# Values estimated by a neural network for real and hypothetical materials

Cs3KS2 [P-4m2] by ML-r²SCAN+rVV10 shifted to the HSE06 gap => refractive index at 589 nm 1.93
Y2VO5 [C2/c], at 300 K by ML-r²SCAN+U => isochoric heat capacity 2.28 MJ/(m³ K)